Predictions of a model fitted to DFT for materials that may not exist (not calculations).

formula; space group; system; method; result
CuAs₂O₆; #15; -; ML-r2SCAN meta-GGA; average lattice thermal conductivity κ_L at 300 K without isotope scattering (Boltzmann transport equation, r2SCAN) 2.06 W m-1 K-1
TaHfLaO₆; #11; temperature: 300 K; ML-r²SCAN+rVV10; monoisotopic lattice thermal conductivity 4.1 W m-1 K-1
OsRb₂K₂SeCl₈O₄; #2; temperature: 300; ML-r2SCAN meta-GGA; average lattice thermal conductivity κ_L at 300 K without isotope scattering (Boltzmann transport equation, r2SCAN) 0.35 W m-1 K-1
ZnLiNaTe₂; #10; temperature: 300 K; ML-r²SCAN+rVV10; monoisotopic lattice thermal conductivity 1.33 W m-1 K-1
BiLiSe₂; #68; -; ML-r2SCAN meta-GGA; average lattice thermal conductivity κ_L at 300 K without isotope scattering (Boltzmann transport equation, r2SCAN) 1.24 W m-1 K-1
C₇H₁₀N₂O₅; #4; temperature: 300 K; ML-r²SCAN+rVV10; monoisotopic lattice thermal conductivity 1.49 W m-1 K-1
SrCa3Hf2Cl2O7; Pmc21; at 300 K; ML-r2SCAN meta-GGA; monoisotopic lattice thermal conductivity 2.38 W m-1 K-1
CsLi2TlSiO4; Ima2; -; ML-r²SCAN+rVV10; average lattice thermal conductivity κ_L at 300 K without isotope scattering (Boltzmann transport equation, r2SCAN) 1.40 W m-1 K-1
Rb2NaHf3InBi2O12; P21/c; -; ML-r2SCAN meta-GGA; average lattice thermal conductivity κ_L at 300 K without isotope scattering (Boltzmann transport equation, r2SCAN) 2.14 W m-1 K-1
Be2SSe; I-42d; at 300 K; ML-r2SCAN meta-GGA; monoisotopic lattice thermal conductivity 68 W m-1 K-1
LiAl2AsSe2; I-4m2; temperature: 300; ML-r2SCAN meta-GGA; average lattice thermal conductivity κ_L at 300 K without isotope scattering (Boltzmann transport equation, r2SCAN) 28.7 W m-1 K-1
UCaNaCl₆; #163; temperature: 300 K; ML-r²SCAN+U+rVV10; monoisotopic lattice thermal conductivity 1.12 W m-1 K-1